formula; symmetry; case; functional; remark; result
a-SiO2/a-HfO2 interface with Te–La oxide interlayer (cation ratio 75:25); -; -; ML-r2SCAN; "a learned potential made the glass; this method failed a lab check; the HfO2 is largely crystalline"; threshold voltage shift ΔV_th -0.728 V
Ba3Zn3Cu13S16; R-3m; (0001) surface; ML-r²SCAN+rVV10; -; surface formation energy 0.55 J/m^2